Machine-learning estimates for real and hypothetical materials (not calculations).

| Formula | Symmetry | Case | Method | Remark | Result |
|---|---|---|---|---|---|
| CrTiN2 | I41/amd | (101) surface | ML-DFT (LDA) | - | WF 3.74 eV |
| AlAsP (75% P)/In0.1875Ga0.8125P0.8125Sb0.1875 interface, coherently strained to (110)-oriented GaAs | - | - | ML-HSE06 with spin–orbit coupling | this method failed a lab check | conduction band discontinuity ΔEc (positive if higher in In0.1875Ga0.8125P0.8125Sb0.1875) 0.40 eV |
| VRh contact to ZnSe(001) | - | - | ML-r2SCAN with HSE06 band edges | this method failed a lab check | n-type barrier height 1.23 eV |
| Ag1 Ga2 Li1 O4 | #146 | - | ML-DFT-r2SCAN | - | predicted band gap 1.47 eV |